formula & space group & functional & heat of formation [eV atom⁻¹] \\
\hline
La6Pt2RhRu & R3, rhombohedral & ML-r2SCAN & -0.74 \\